# Learned estimates of DFT results for real and hypothetical materials

With ML-r2SCAN with HSE06's shift, we obtain for amorphous 26.2Ta₂O₅–32.6TiO₂–15.6Al₂O₃–25.5ZrO₂ (mol%) (remark: a learned potential made the glass; this method failed a lab check) a predicted optical gap E_opt from Tauc extrapolation of 4.42 eV. Calculations on amorphous 47B₂O₃–27Y₂O₃–26.1SiO₂ (mol%) with ML-r2SCAN+rVV10 (remark: a learned potential made the glass) yield an energy of formation ΔEf of -3.06 eV per atom. With ML-DFT (r2SCAN), we obtain for SrGeTeO6 [P-31c] (at 300 K) an isotope-pure lattice thermal conductivity (LTC) of 9.8 W m⁻¹ K⁻¹. Calculations on the SiGe (37.5% Ge)/GaAs heterojunction, pseudomorphic on Ge(110) with ML-HSE06 + spin-orbit coupling (remark: this method failed a lab check) yield a VBO (Si₀.₆₂₅Ge₀.₃₇₅ relative to GaAs) of 0.18 eV. Calculations on La and Y on each other's sites in LaYSi [I4/mmm, #139] (charge: 0) with ML-DFT (r2SCAN) yield a defect formation energy E_form of a closely spaced antisite pair of 0.36 eV. With ML-DFT (r2SCAN), we obtain for YTiNbMo₂O₁₂(010) surface [Cm, #8] (from the bulk band edges) a valence band maximum below the vacuum level of 8.39 eV. Calculations on K₂ThTi₂O₇(113) surface [Cmc2₁, #36] with ML-DFT (r2SCAN) yield a valence band maximum below the vacuum level of 4.97 eV. With ML-r2SCAN+rVV10, we obtain for Ta₂O₅(100) [C2/c]/Sr₃V₂O₈(0001) [R3̄m] (remark: this method failed a lab check) a W_sep of 0.96 J/m². Calculations on the InGaP (25% In)/AlAs₀.₀₆₂₅P₀.₇₅Sb₀.₁₈₇₅ heterojunction, pseudomorphic on AlAs₀.₃₁₂₅P₀.₆₈₇₅(001) with ML-HSE06 + spin-orbit coupling (remark: this method failed a lab check) yield a CBO (AlAs₀.₀₆₂₅P₀.₇₅Sb₀.₁₈₇₅ relative to In₀.₂₅Ga₀.₇₅P) of -0.54 eV. Calculations on a film of InSb(110) [F4̄3m] on TaON(100) [P2₁/c] with ML-r2SCAN+rVV10 with HSE06 band edges yield a VBO (InSb relative to TaON) of 2.57 eV. With ML-r2SCAN+rVV10, we obtain for CdSi₄B₂H₄O₂ [C2/m, #12] a K0 of 36.6 GPa. Calculations on a dilute Al solute in Rh (rhodium metal) [P6₃/mmc, #194] with ML-DFT (r2SCAN) yield a heat of solution ΔH_sol from the pure element of -2.00 eV. With ML-DFT (r2SCAN), we obtain for Mn2CuTl [Fm-3m] a modulus of rigidity of 27.0 GPa. Calculations on Hf₃Pd₂Cu [P4mm, #99] with ML-DFT (r2SCAN) yield an ωp of 3.95 eV. With ML-DFT (r2SCAN), we obtain for Cr₅CoSi₂(001) surface [P4̄m2, #115] a surface energy per unit area of 2.37 J/m². With ML-r2SCAN+rVV10 with HSE06 band edges, we obtain for Pt(001) in contact with TiO₂(001) (anatase type) an electron injection barrier of 0.73 eV. With ML-r2SCAN+rVV10, we obtain for CuC₂NH₂Cl [I4̄2d, #122] (remark: without LO-TO splitting) a highest-frequency Γ mode without LO–TO splitting of 3268 1/cm. Calculations on amorphous B₆₅N₂₆C₉ (density 2.547 g/cm³) with ML-r2SCAN+rVV10 (remark: a learned potential made the glass) yield an energy of formation ΔEf of -0.33 eV per atom. Calculations on a neutral Fe vacancy in Fe4Si [I4/m] (Fe-rich) with ML-DFT (r2SCAN) yield an energy of formation of 1.30 eV. With ML-r2SCAN+rVV10, we obtain for C₄H₁₂N₂AlO₆S₂ [P2₁/c, #14] a K0 of 24.5 GPa. With ML-r2SCAN+rVV10, we obtain for Cd₃ZnTe₄ [I4̄2m, #121] a predicted band gap of 1.27 eV. With ML-r2SCAN with HSE06 band edges, we obtain for Hf₃Si₂ deposited on ZnO(0001) (remark: this method failed a lab check) an electron injection barrier of -0.69 eV. Calculations on amorphous La₀.₉Sc₀.₁O₁.₀₉N₀.₂₇ on a Ge substrate with ML-r2SCAN with hybrid band edges (remark: a learned potential made the glass; this method failed a lab check) yield an electron barrier height of 1.80 eV. With ML-r2SCAN with hybrid band edges, we obtain for amorphous Hf₀.₇In₀.₃O₁.₅₉N₀.₁₈ on a SiGe substrate (remark: a learned potential made the glass; this method failed a lab check) an electron barrier height of 0.87 eV. Calculations on FeCo₄Pt [P6/mmm, #191] with ML-DFT (r2SCAN) yield a modulus of rigidity of 89 GPa. Calculations on MgN₂Au₂O₉ [I4/mmm, #139] with ML-r2SCAN, without spin-orbit coupling, over all directions yield an electron effective mass m* of 1.87 m0. With ML-r2SCAN with hybrid band edges, we obtain for amorphous Lu0.6La0.4O1.5 on GaN (remark: a learned potential made the glass; this method failed a lab check) an electron barrier height of 1.56 eV. With an ML model of a learned potential, we obtain for amorphous Si₀.₇₆Al₀.₂₄O₁.₃₆₇N₀.₃₄₂ a mass density ρm of 2.52 g/cm³. Calculations on Mn₂C(332) surface [P4/mcc, #124] with ML-DFT (r2SCAN) yield a workfunction of 4.12 eV. Calculations on amorphous Al49Sb37Y14 oxide with ML-hybrid DFT (HSE06) (remark: a learned potential made the glass) yield a predicted energy gap including band tails of 4.29 eV. With ML-hybrid DFT (HSE06), we obtain for V_{Na} in NaCaPO₄ (calcium sodium phosphate) [Cmcm, #63] (remark: further charges may be stable) an E(1-/0) - E_VBM of 0.63 eV. Calculations on amorphous As₁₉Si₁₁S₇₀ with an ML model of a learned potential yield a mass density ρm of 2.29 g/cm³.